A fitted model's guesses for known or invented materials (not simulated directly)

[ML-r2SCAN+rVV10] interface between Pt3Sn(111) and 4H-type SiC(11−20) (remark: this method failed a lab check): work of separation = 3.0 J/m²
[ML-HSE06 + SOC] interface of In0.3125Ga0.6875As0.375Sb0.625 with InP, (001) orientation, at the in-plane lattice constant of In0.75Al0.25As (remark: this method failed a lab check): electron barrier from the first layer into the second = 0.0 eV
[ML-r2SCAN+rVV10 with HSE06 band edges] YH2(111) deposited on Cs2P3(001) (remark: this method failed a lab check): electron barrier = 1.3 eV
[ML-r²SCAN] monoclinic KNaNi3O4(100) surface (Cm): surface energy = 0.5 J/m²
[ML-r²SCAN] cubic TiNi4Pt (F-43m): plasma frequency = 3.2 eV
[ML-r²SCAN] Re3Pb on amorphous SiO2 (remark: a learned potential made the glass; this method failed a lab check): effective work function = 4.2 eV
[ML-GGA-PBEsol] orthorhombic Ga3ZnC (Cmcm): estimated band gap = 0.0 eV
[ML-r2SCAN+rVV10] CoAl(110)/Cu(111) (remark: this method failed a lab check): work of separation = 3.7 J/m²
[ML-r2SCAN+rVV10] tetragonal LiInHgSnSe4 (I-4) (remark: without LO-TO splitting): highest zone-center phonon frequency = 297 cm⁻¹
[ML-HSE06 + SOC] Al0.0625Ga0.9375As0.5Sb0.5/InAs0.3125P0.6875 on In0.35Ga0.65As(001) (remark: this method failed a lab check): hole barrier from the first layer into the second = 0.6 eV
[ML-r²SCAN] tetragonal Ru3Ge(111) surface (I4/mmm): surface energy = 2.1 J/m²
[ML-r2SCAN+rVV10 with HSE06 band edges] orthorhombic GeSe (Pnma), Al on the Ge site, in the growth environment that most promotes this defect (remark: further charges may be stable): formation energy with Fermi level in mid gap = 1.6 eV